Machine-learning estimates, not calculations

wurtzite GaN, substitutional tungsten on the gallium sublattice beside fluorine in place of one nitrogen atom by surrogate HSE06 (remark: shallow levels aren't counted) => ε(+4/+3) measured down from the conduction band edge 2.32 eV
3C-SiC (F-43m), gallium in place of one silicon atom beside a barium atom occupying a silicon site by ML-predicted HSE06 (remark: shallow levels aren't counted) => depth of the -1/-2 level below the CBM 0.54 eV